Estimates from a network trained on simulations for known or invented materials (not simulated directly):

With ML-DFT (r2SCAN), we obtain for Sn2NbO4 (I4/mmm) a free-carrier plasma energy without interband screening of 4.05 eV.

With ML-r²SCAN+U, we obtain for RaFeBP2O8(OH)2 (C2/c) an elastic constant C66 of 42.4 GPa.

Calculations on Ca8As5Bi (I-4) with ML-r²SCAN+rVV10 yield a mean acoustic wave velocity of 2.75 km/s.

Calculations on NaDyNiWO6 (P21) with ML-r²SCAN+U yield a ΔE to next VB (same spin) of 0.001 eV.

With ML-DFT (r2SCAN), we obtain for ZrP2Se4S2 (Fdd2) a band gap E_g neglecting spin-orbit coupling (r2SCAN) of 1.93 eV.

With ML-DFT (r2SCAN), we obtain for CaWN3 (C2/m) an elastic constant C11 of 201 GPa.

Calculations on BaLa2SbGe (P4/mmm) with ML-r²SCAN+rVV10 yield a cohesion energy calculated with SO coupling of 4.44 eV per atom.

With ML-r²SCAN with spin–orbit coupling, we obtain for Li2Y2HfZr3N8 (P-1) a valence-band spin-splitting strength α_v of 0.0000 eV Å.

With ML-DFT (r2SCAN), we obtain for CaCuAsN (P4/nmm) a tensile modulus of 136 GPa.

With ML-r²SCAN+rVV10, we obtain for GeCu2SnSe4 (I222) an rms Fermi velocity ⟨v_F²⟩^(1/2) of 2.40 ×10⁵ m/s.

With ML-DFT (r2SCAN), we obtain for CuRh6Zn5 (Cmmm) a resistivity–mean free path product along the worst axis of 9.8 ×10⁻¹⁶ Ω m².

Calculations on CaNi3Sn2Pd6Ru3 (R-3m) with ML-DFT (r2SCAN) yield an interband ε_2 at 5 eV of 6.04.